Estimated by a model fitted to DFT

crystal	space group	case	method	remark	result
monoclinic hafnium oxide	-	pair made of an interstitial Cr atom and a Mg-on-Hf substitution	surrogate hybrid DFT (HSE06)	shallow levels aren't counted	transition level above valence band (-1/-2) 4.42 eV
anatase titanium dioxide	I4<sub>1</sub>/amd	pair made of an interstitial Li atom and an interstitial F atom	estimated hybrid DFT (HSE06)	shallow levels aren't counted	transition level above valence band (+1/0) 1.01 eV
beta-silicon nitride	-	pair made of a Zr-on-Si substitution and a Sb-on-Si substitution	ML-hybrid DFT (HSE06)	shallow levels aren't counted	transition level above valence band (-2/-3) 5.24 eV
IGZO	P2/m	pair made of an interstitial N atom and a S-on-O substitution, modeled as an ordered alloy	ML-estimated hybrid DFT (HSE06)	shallow levels aren't counted	transition level above valence band (0/-1) 2.19 eV
wurtzite AlN	P63mc	As on N's site next to Fe on Al's site	surrogate hybrid DFT (HSE06)	shallow levels aren't counted	transition level above valence band (+3/+2) 0.41 eV
m-zirconia	-	pair made of an interstitial Mn atom and a Sc-on-Zr substitution	ML-hybrid DFT (HSE06)	shallow levels aren't counted	transition level above valence band (0/-1) 3.76 eV
wurtzite beryllium oxide	P6<sub>3</sub>mc	pair made of an interstitial H atom and a Sc-on-Be substitution	ML-estimated hybrid DFT (HSE06)	shallow levels aren't counted	transition level above valence band (0/-2) 8.68 eV
magnesium oxide	Fm-3m	pair made of a Ti-on-Mg substitution and a Cu-on-Mg substitution	estimated hybrid DFT (HSE06)	shallow levels aren't counted	transition level above valence band (0/-1) 5.4 eV
rhombohedral lanthanum aluminate	-	pair made of a W-on-La substitution and a Ta-on-Al substitution	ML-predicted hybrid DFT (HSE06)	shallow levels aren't counted	transition level above valence band (-1/-2) 5.05 eV
3C-silicon carbide	F-43m	pair made of a Sc-on-C substitution and a S-on-C substitution	ML-predicted hybrid DFT (HSE06)	shallow levels aren't counted	transition level above valence band (+2/+1) 0.88 eV
wurtzite zinc oxide	P6<sub>3</sub>mc	pair made of a Ge-on-Zn substitution and a Cl-on-O substitution	ML-estimated hybrid DFT (HSE06)	shallow levels aren't counted	transition level above valence band (+3/+1) 1.71 eV
c-boron arsenide	-	pair made of an O-on-As substitution and a C-on-As substitution	ML-hybrid DFT (HSE06)	shallow levels aren't counted	transition level above valence band (0/-1) 1.07 eV
α-Al2O3	R-3c	N on O's site next to Sn on Al's site	estimated hybrid DFT (HSE06)	shallow levels aren't counted	transition level above valence band (+4/+2) 0.52 eV
molybdenite (molybdenum disulfide)	P6<sub>3</sub>/mmc	pair made of an interstitial C atom and a Re-on-Mo substitution	ML-predicted hybrid DFT (HSE06)	shallow levels aren't counted	transition level above valence band (+2/+1) 0.18 eV
ZrSiO4	I41/amd	interstitial F next to interstitial Mn	ML-hybrid DFT (HSE06)	shallow levels aren't counted	transition level above valence band (+3/+2) 1.19 eV
cubic zinc telluride	-	pair made of an interstitial Ni atom and a Hf-on-Zn substitution	ML-estimated hybrid DFT (HSE06)	shallow levels aren't counted	transition level above valence band (+2/0) 1.39 eV
HZO	Pc	pair made of a Hf vacancy and a N-on-O substitution, modeled as an ordered alloy	ML-predicted hybrid DFT (HSE06)	shallow levels aren't counted	transition level above valence band (-2/-3) 2.91 eV
C-type yttrium oxide	-	pair made of an Y vacancy and a Cu-on-Y substitution	ML-estimated hybrid DFT (HSE06)	shallow levels aren't counted	transition level above valence band (-3/-4) 2.54 eV
bixbyite In2O3	Ia-3	Be on In's site next to N on O's site	ML-hybrid DFT (HSE06)	shallow levels aren't counted	transition level above valence band (+1/-1) 2.4 eV
CaF2	Fm-3m	Ba on Ca's site next to Mn on Ca's site	estimated hybrid DFT (HSE06)	shallow levels aren't counted	transition level above valence band (0/-1) 7.09 eV
alpha-SnO	P4/nmm	Ag on Sn's site next to interstitial F	ML-estimated hybrid DFT (HSE06)	shallow levels aren't counted	transition level above valence band (-1/-2) 0.53 eV
hexagonal La2O3	P-3m1	Al on La's site next to Se on O's site	ML-estimated hybrid DFT (HSE06)	shallow levels aren't counted	transition level above valence band (+4/+2) 1.25 eV
silicon-I	-	pair made of an interstitial vanadium atom and a Sn substitutional	ML-predicted hybrid DFT (HSE06)	shallow levels aren't counted	transition level above valence band (+2/+1) 0.4 eV
α-gallium nitride	-	pair made of a K-on-Ga substitution and a Ca-on-Ga substitution	ML-estimated hybrid DFT (HSE06)	shallow levels aren't counted	transition level above valence band (-2/-3) 2 eV